Surrogate-model predictions

At the surrogate r2SCAN+rVV10 level, a NdCd(111)/ditungsten carbide (010) junction shows an ideal work of separation of 3.63 J m-2.
According to surrogate r2SCAN+rVV10, the titanium nitride (001)–orthorhombic perovskite-structured calcium zirconate (001) interface (remark: this method failed a lab check: a work of adhesion's change between two substrates) has an ideal work of separation of 1.25 J m-2.
At the surrogate r2SCAN+rVV10 level, I-4 Zr3Te(100) on Pm-3m SrTiO3(110) (remark: this method failed a lab check: work of separation) shows an ideal work of separation of 2.17 J m-2.
At the surrogate r2SCAN+rVV10 level, a BaMg2P2(0001)/erbium oxyselenide (0001) junction shows an ideal work of separation of 0.9 J m-2.
At the surrogate r2SCAN+rVV10 level, a zirconium monotelluride (10-11)/hafnium diboride (11-20) junction shows an ideal work of separation of 3.35 J m-2.
According to surrogate r2SCAN+rVV10, P213 PdGa(100) on P21/c Pd7Se2(10-1) has an ideal work of separation of 2.74 J m-2.
At the surrogate r2SCAN+rVV10 level, P63/mmc Os(0001) on P3221 SiO2(01-11) (remark: this method failed a lab check: work of separation) shows an ideal work of separation of 2.05 J m-2.
At the surrogate r2SCAN+rVV10 level, a Ta2AlC(0001)/AlGaN2(110) [wurtzite (10-10)] junction (remark: this method failed a lab check: work of separation) shows an ideal work of separation of 3.91 J m-2.
At the surrogate r2SCAN+rVV10 level, a monoclinic hafnium oxide (111)/lutetium nitride (100) junction shows an ideal work of separation of 1.06 J m-2.
According to surrogate r2SCAN+rVV10, a titanium digermanide (001)/indium monosulfide (010) junction (remark: this method failed a lab check: work of separation) has an ideal work of separation of 1.38 J m-2.
At the surrogate r2SCAN+rVV10 level, a PaIr3(100)/AlB2-type yttrium disilicide (10-11) junction shows an ideal work of separation of 4.5 J m-2.
According to surrogate r2SCAN+rVV10, a tantalum oxynitride (100)/rhombohedral gallium oxide (01-12) junction has an ideal work of separation of 2.97 J m-2.